compound; symmetry; case; method; result
V4Ni2N; Fd-3m; neutral N vacancy, N-rich; ML-DFT (r2SCAN); formation energy 4.03 eV
MgGa4Al; P6/mmm; -; ML-DFT (r2SCAN); bulk modulus B0 61 GPa